-- ML-estimated highest zone-centre phonon frequency of Cl3Rb is 370 cm⁻¹

F7K3Ti (RT): ML-estimated highest phonon frequency ω_max = 670 cm^-1

At room temperature the ML-estimated highest phonon frequency of BaCO6W is approximately 1475 cm^-1.

Ce6Cs2Te9S / ML-estimated highest zone-centre phonon frequency / 200 cm⁻¹